Machine-learning estimates, not calculations

At the estimated HSE level, a complex of In substituting for Hf and a Hf-site vacancy in monoclinic HfO2 shows an Eb (positive if bound) for neutral pair from neutral constituents of 0.8 eV.
According to ML-HSE, Nb on Zr's site next to Nb on Zr's site in monoclinic ZrO2 [P21/c] has an Eb (positive if bound) for neutral pair from neutral constituents of 0.12 eV.
At the ML-HSE level, a complex of Al substituting for Si and Lu substituting for Si in α-quartz SiO2 [P3221] shows an Eb (positive if bound) for (Al_{Si}–Lu_{Si})^× from Al_{Si}^× + Lu_{Si}^× of 1 eV.
At the ML-predicted HSE level, a complex of B substituting for In and O in an interstitial position in zincblende InP [F-43m] shows an Eb (positive if bound) for (B_{In}–O_{i})^× from B_{In}^× + O_{i}^× of 0.45 eV.
At the surrogate HSE level, Hf on In's site next to Li on Ga's site in InGaZnO4 [P2/m] (an ordered alloy) shows an Eb (positive if bound) for neutral pair from neutral constituents of 2.75 eV.
According to surrogate HSE, a complex of Ca substituting for Hf and La substituting for Zr in HfZrO4 [Pc] (an ordered alloy) has an Eb (positive if bound) for (Ca_{Hf}–La_{Zr})′′′ from Ca_{Hf}′′ + La_{Zr}′ of -0.21 eV.
At the ML-estimated HSE level, a complex of Mg substituting for Al and Sc substituting for Al in wurtzite AlN [P63mc] shows an Eb (positive if bound) for (Mg_{Al}–Sc_{Al})′ from Mg_{Al}′ + Sc_{Al}^× of 0 eV.
According to ML-predicted HSE, a complex of substitutional B and Fe in an interstitial position in C [Fd-3m] has an Eb (positive if bound) for neutral pair from neutral constituents of 5.19 eV.
At the estimated HSE level, a complex of Mo substituting for Ga and Zn substituting for Ga in beta-Ga2O3 shows an Eb (positive if bound) for (Mo_{Ga}–Zn_{Ga})′ from Mo_{Ga}^× + Zn_{Ga}′ of 0.05 eV.
According to ML-estimated HSE, Al on Mo's site next to Nb on Mo's site in 2H-MoS2 [P63/mmc] has an Eb (positive if bound) for Fermi energy at the conduction band edge of -1.3 eV.
At the ML-HSE level, a complex of Mo substituting for Ca and H in an interstitial position in fluorite CaF2 shows an Eb (positive if bound) for neutral pair from neutral constituents of 2.65 eV.
At the ML-estimated HSE level, Ca on Si's site next to Mg on Si's site in β-Si3N4 [P63/m] shows an Eb (positive if bound) for neutral pair from neutral constituents of 1.92 eV.
According to ML-predicted HSE, a complex of F in an interstitial position and the Si self-interstitial in 4H-SiC [P63mc] has an Eb (positive if bound) for (F_{i}–Si_{i})′ from F_{i}′ + Si_{i}^× of 0.89 eV.
At the estimated HSE level, a complex of Ta substituting for Zn and a S-site vacancy in zincblende ZnS shows an Eb (positive if bound) for (Ta_{Zn}–V_{S})′ from Ta_{Zn}′ + V_{S}^× of 1.82 eV.
According to surrogate HSE, Be on Ga's site next to F on As's site in zinc-blende GaAs [F-43m] has an Eb (positive if bound) for (Be_{Ga}–F_{As})^• from Be_{Ga}′ + F_{As}^•• of 1 eV.
According to estimated HSE, a complex of As substituting for S and Mn substituting for W in 2H-WS2 [P63/mmc] has an Eb (positive if bound) for (As_{S}–Mn_{W})^× from As_{S}′ + Mn_{W}^• of 0.67 eV.